# Neural-network predictions for possibly hypothetical materials (not first-principles results)

Compound, Space group, System, Method, Work function φ [eV]
Al27 Au4 Fe9 La3 Sc6, Fm-3m, (210) slab, ML-DFT (r2SCAN), 3.8
SbScTe2, P-3m1, (10-12) surface, ML-r2SCAN+rVV10, 4.5
intermetallic CaNiBi2, P4/nmm, (001) slab, ML-DFT (r2SCAN), 4.4
calcium rhodium germanide (CaRh2Ge2), I4/mmm, (001) slab, ML-DFT (r2SCAN), 2.3
YIr3, Pm-3m, (111) surface, ML-DFT (r2SCAN), 3.9
TaNb6Zn, Pm-3, (321) surface, ML-DFT (r2SCAN), 3.8
ordered Al1.25Ga3.75Rh, Cm, (11-1) slab, ML-DFT (r2SCAN), 4.3
ZrWN2, Pnma, (012) surface, ML-DFT (r2SCAN), 3.4